Estimates from a network trained on simulations for known or invented materials (not calculations)

crystal  space group  theory  remark  result
(031)-oriented La₃PtPd surface  #62  ML-r2SCAN+rVV10  -  surface energy 1.00 J/m²
RbLaO₂(101̄4) with a BaF₂(110) overlayer  -  ML-r2SCAN+rVV10  this method failed a lab check  work of separation 0.64 J/m²
Ca8Rh2Pt  C2/m  ML-r2SCAN+rVV10  -  plasma frequency 2.61 eV
amorphous aluminum magnesium silicon lanthanum oxide (Al₀.₃Mg₀.₂₇Si₀.₂₇La₀.₁₆O₁.₅)  -  an ML model of a learned potential  -  density 3.47 g/cm³